Estimated by a model fitted to DFT

Crystal	Theory	Remark	Work of separation W_sep [J m-2]
Pd7Se2 (001) (P21/c) grown on MgGeP2 (100) (I-42d)	ML-estimated r2SCAN+rVV10	this method failed a lab check: work of separation	2.41
LaSb (100) (Fm-3m) grown on Pt5Se4 (001) (P21/c)	ML-estimated r2SCAN+rVV10	-	1.41